ML-r²SCAN predicts that BiThSbO6 (P312) has a hole-polaron binding energy Eb of 180 meV.

ML-r2SCAN+rVV10 and r2SCAN gives Na₂GeP₂ (Ibam) a hole-polaron binding energy Eb of 43 meV.

ML-r2SCAN+rVV10 and r2SCAN gives GaTiS6 (Pm) a hole-polaron binding energy Eb of 30 meV.

ML-r²SCAN gives CdAl₉As₇S₄ (R3m) a hole-polaron binding energy Eb of 33 meV.

ML-r²SCAN predicts that Pt₆PdHg₂ZrRa₂O₁₈ (Cm) has a hole-polaron binding energy Eb of 93 meV.

ML-r2SCAN+rVV10 and r2SCAN predicts that Bi₄Ca₁₂AsN₃ (Im-3m) has a hole-polaron binding energy Eb of 20 meV.

ML-r²SCAN predicts that TiCdLi₂O₄ (I4₁/acd) has a hole-polaron binding energy Eb of 266 meV.

ML-r²SCAN gives FeBi₂GdO₆ (R3) a hole-polaron binding energy Eb of 206 meV.

ML-r2SCAN+rVV10 and r2SCAN gives Ba3Sn3As8Se3O15 (C2/c) a hole-polaron binding energy Eb of 130 meV.

ML-r²SCAN predicts that LiNb₃O₈ (lithium triniobate) (C2/c) has a hole-polaron binding energy Eb of 330 meV.

ML-r²SCAN gives RhAg₂Cu₆Ga₃Y₄O₁₆ (P1) a hole-polaron binding energy Eb of 187 meV.

ML-r²SCAN predicts that W₂Lu₂O₉ (Cmce) has a hole-polaron binding energy Eb of 321 meV.

ML-r²SCAN predicts that YInB₂O₆ (R-3) has a hole-polaron binding energy Eb of 305 meV.

ML-r²SCAN predicts that Ba3MoN4 (P1) has a hole-polaron binding energy Eb of 161 meV.

ML-r2SCAN+rVV10 and r2SCAN gives Mg5Se3S2 (P-1) a hole-polaron binding energy Eb of 95 meV.

ML-r²SCAN gives Nd₂Zr₂O₇ (neodymium zirconate) (Fd-3m) a hole-polaron binding energy Eb of 254 meV.